In place of calculations or measurements, all entries below give a machine-learned model's estimate of what the named method would yield. Some random noise has been added.

Method: ML-predicted r2SCAN+rVV10; property: relaxed work of separation (cost per unit area of detaching the film, with the impurity on the more favourable face); structure: the Bi (0001)/Mo-terminated SrMoO3 (001) junction incorporating an amount of C equivalent to 1.50 ML (remark: this method has passed no lab check, and failed one on pairs that react); value: about 1.0 J m⁻².
The ML-predicted r2SCAN+rVV10 functional places the work of separation after relaxation for the Li (110)/HfC (110) boundary decorated with B at a coverage of 0.77 ML (remark: this method has passed no lab check, and failed one on pairs that react) at 2.1 J m⁻².
Based on ML-predicted r²SCAN, the relaxed interfacial work of separation for ZrC (110) coated with Ru (0001), with an amount of H equivalent to 2/3 ML at the boundary (remark: not checked against measurements) is estimated at about 2.1 J m⁻².
Using ML-predicted r²SCAN, we find that the film-substrate work of separation (including relaxation, with the impurity remaining on the surface where it is more stable) for Ag (111) on Ta3N5 (011) with B at a coverage of 1/2 ML between them (remark: not checked against measurements) is 0.9 J m⁻².
In the case of Pb (001)/Mo2C (111) with B at an areal density of 4.8 nm^-2 between film and substrate (remark: this method has passed no lab check, and failed one on pairs that react), the film-substrate work of separation (including relaxation, with the impurity remaining on the surface where it is more stable) from ML-predicted r2SCAN+rVV10 is about 1.9 J m⁻².
If ML-predicted r2SCAN+rVV10 is used for In (101) on Hf-terminated SrHfO3 (101) with a sheet density of 1.4e15 H atoms per cm² between them (remark: this method failed a lab check: a work of adhesion's change between two substrates), the resulting relaxed work of separation (impurity left on the energetically preferred surface) is 0.2 J m⁻².
What does ML-predicted r²SCAN give for the impurity-modified work of separation of NiAl (110)/Ta-terminated Ta2B (001) with Cl at 0.17 monolayer coverage between film and substrate (remark: not checked against measurements)? about 1.2 J m⁻².
At the ML-predicted r2SCAN+rVV10 level, the work of separation for RuAl (110) on MoC (10-10) with B impurities at 1.1e15 cm⁻² where the two meet (remark: this method has passed no lab check, and failed one on pairs that react) is 3.93 J m⁻².
Next is an overlayer of Au (001) on VN (110) with O at a dose of 5.6e14 cm^-2 at the buried interface (remark: this method has passed no lab check, and failed one on pairs that react), where ML-predicted r2SCAN+rVV10 puts the work of separation (relaxed, with the impurity staying on whichever surface gives the lower energy) at 0.8 J m⁻².
